AlCu₄Os₄ [I4/mmm]
functional: ML-r²SCAN
bare plasma frequency ωpl: 4.04 eV

AlAu₄YZn₂ [R3̄m]
functional: ML-r²SCAN
bare plasma frequency ωpl: 6.13 eV

Sm₂Tl₆Tm [P3m1]
functional: ML-r²SCAN
bare plasma frequency ωpl: 3.13 eV

Au₆Cr₂LaOs₂Sn₃ [P4̄m2]
functional: ML-r²SCAN
bare plasma frequency ωpl: 2.72 eV

Al₄HoTi₂ [I4/mmm]
functional: ML-r²SCAN
bare plasma frequency ωpl: 2.91 eV

Cr2NiRu [P1]
functional: ML-r²SCAN
bare plasma frequency ωpl: 2.16 eV

YFe2IrB2 [Ama2]
functional: ML-r²SCAN
bare plasma frequency ωpl: 2.19 eV

Au4Al3Sn [Pmm2]
functional: ML-r²SCAN, from the Fermi surface
mean plasma frequency: 6.42 eV